| Crystal | Space group | System | Method | Remark | Result |
|---|---|---|---|---|---|
| Ba2Y(BO3)2Cl | P21/m | - | ML-r2SCAN meta-GGA | - | volume 15.9 A^3/atom |
| ordered CdTe0.5Se0.5 | R3m | N_Se center | ML-HSE06 hybrid DFT | further charges may be stable | Ec − ε(0/−) 1.03 eV |